All results below come from a machine-learned surrogate that estimates what the named method would give; none is a calculation or measurement. Some random noise has been added.

Method: estimated hybrid DFT (HSE06); property: binding energy (neutral defects, positive if bound); structure: a defect pair of a substitutional nickel impurity at the yttrium site and a substitutional titanium impurity at the yttrium site (Ni(Y)–Ti(Y)) in cubic yttrium(III) oxide (Ia-3, cubic); value: about 1.4 eV.
Turning to polar orthorhombic hafnia-structured HfO2 (110) coated with Bi (0001), with carbon at a dose of 9.6e14 cm^-2 at the boundary (remark: this method failed a lab check: a work of adhesion's change between two substrates), the estimated r2SCAN+rVV10 film-substrate work of separation (including relaxation, with the impurity remaining on the surface where it is more stable) amounts to 0.57 J m-2.
Estimated hybrid DFT (HSE06) trap binding energy (last interstitial only, all species neutral, positive if trapped) for an interstitial fluorine atom attached to the vacancy-centred C2V cluster in germanium: about 2.1 eV.
The binding energy (positive if they attract) (between neutral defects) obtained with estimated hybrid DFT (HSE06) for the sulfur-zinc pair (S_N–Zn_i) in wurtzite aluminum nitride is 0.5 eV.
Estimated DFT (r2SCAN) | zirconium at an interstitial site at the interface that Ge (111) forms with Gd3Si5 (remark: an idealized interface) | segregation energy (minimum dopant energy over interface sites minus its energy within the semiconductor) | about -2.5 eV
The table lists the estimated hybrid DFT (HSE06) binding energy for neutral defects (energy released on pairing) for the (v_O + As_O) complex in wurtzite beryllia as 3.7 eV.
The dopant segregation energy obtained with estimated DFT (r2SCAN) for the Cd/Ge (001) heterointerface hosting a single molybdenum interstitial (remark: an idealized interface) is -1.5 eV.
